# Machine-learning estimates for real and hypothetical materials

ML-DFT-r2SCAN gives Ca2Zn6In (P-3m1) a lowest principal unscreened plasma frequency of 5.05 eV. ML-DFT-r2SCAN gives Y₃RuO₇ (Cmc2₁) (temp. 300 K) a heat-capacity-weighted phonon–phonon linewidth in per cent of frequency of 4.97. ML-r2SCAN + SOC gives Cs₆Cd₉CuAuS₁₇ (Ibam) a linear-in-k valence-band spin-splitting parameter of 0.0000 eV Å. ML-DFT-r2SCAN predicts that Y₄NiGa₁₂ (Im3̄m) has an interconnect figure of merit ρλ of 28.5 ×10⁻¹⁶ Ω m². ML-r2SCAN+U shifted to the HSE06 gap gives KCrO(PO₄) (Pna2₁) a birefringence at 589 nm of 0.44. ML-DFT-r2SCAN gives ErNb₂Al₅Pt₂Se (P4/mmm) a C_abs/V of a small sphere in water (400–700 nm) of 15.0 μm²/μm³. ML-r2SCAN+U+rVV10 shifted to the HSE06 gap gives NaPbCrCl6 (P-31c) a RI (long-wavelength limit) of 1.91. ML-DFT-r2SCAN gives Co₂NiSn (P4/mmm) a volume scaling exponent of the magnetic moment of 0.96. ML-DFT-r2SCAN gives Zr7Cu3GeSb4P8 (P-6m2) an RMS Fermi velocity of 4.50 ×10⁵ m/s. ML-DFT-r2SCAN gives PbGa₂S₄ (Fddd) an inverse volume compressibility of 41 GPa. ML-r2SCAN+rVV10 and r2SCAN predicts that YBiTe₃ (R3m) has a largest piezoelectric energy harvesting (PEH) figure of merit of 0.81 GPa. ML-r2SCAN+rVV10 shifted to the HSE06 gap predicts that ordered CsBr₀.₂Cl₀.₈ (C2/m) has an Abbe's number of 44.9. ML-r2SCAN+rVV10 gives CaLa₂Se₄ (I4̄2d) (temp. 300 K) a lattice component of thermal diffusivity of 0.97 mm²/s. ML-DFT-HSE06 gives CaMg₃Br₈ (I4₁/amd) a predicted smallest direct band-gap energy Eg,dir of 5.28 eV. ML-DFT-r2SCAN predicts that MgAgGa (Pmma) has a C_abs/V of a small sphere in water (400–700 nm) of 10.0 μm²/μm³. ML-DFT-r2SCAN predicts that Y3RuIn2 (Immm) has a shear wave velocity of 2.13 km/s. ML-r2SCAN+rVV10 gives KPrSe₄ (P4/nbm) (remark: 4f levels left out) a predicted minimum direct band gap with spin-orbit coupling of 1.59 eV. ML-DFT-r2SCAN gives CuCd₂Te₂I (P3m1) a net magnetic moment μ of 0.000 μB/atom. ML-DFT-r2SCAN predicts that Sr4Zn3F14 (C2/c) has a m*_pol (electron) of 1.78 mₑ. ML-DFT-r2SCAN gives ErNi₂P₂ (P1̄) a cohesion energy of 5.14 eV/atom. ML-r2SCAN+U predicts that Ba₂CuWO₆ (Pbca) has a first-order pressure coefficient of the electronic gap of -23 meV/GPa. ML-DFT-r2SCAN gives the (010) Zn₂TeO₅ surface (Pna2₁) an offset of occupied surface levels above the VB edge of 0.295 eV. ML-r2SCAN + SOC gives FePS₄ (C222₁) a linear-in-k valence-band spin-splitting parameter of 0.0653 eV Å. ML-DFT-HSE06 predicts that ScIn3S6 (R3) has a predicted smallest direct band-gap energy Eg,dir of 2.44 eV. ML-DFT-r2SCAN predicts that Mg₃PtGa₄ (R3) has a C11 of 122 GPa. ML-r2SCAN + SOC predicts that Ba₄PoO₆ (R3̄c) has a linear-in-k valence-band spin-splitting parameter of 0.0000 eV Å. ML-r2SCAN+rVV10 with HSE06 band edges predicts that the SrMg₂Sb₂(0001) [P3̄m1]/ScAl₃N₄(010) [Cm] [wurtzite (11-20)] heterojunction has a CBO (film − the substrate) of -1.62 eV. ML-DFT-r2SCAN gives Zr4GaSnAs2 (P-6m2) a mean interband ε″ (800–2500 nm) of 31.3. ML-DFT-r2SCAN predicts that Ti₆Fe₂Te (Immm) has a volume per atom of 16.3 Å3/atom. ML-DFT-r2SCAN predicts that SrY2AlC (P4/mmm) has a reflectivity at the dip wavelength of 36.7 %. ML-DFT-r2SCAN gives MgCr₆S₄ (Cmcm) an interconnect figure of merit ρλ of 53.2 ×10⁻¹⁶ Ω m². ML-DFT-r2SCAN gives Ti3Ir12In (P4/mmm) a CIE L* of 82.9.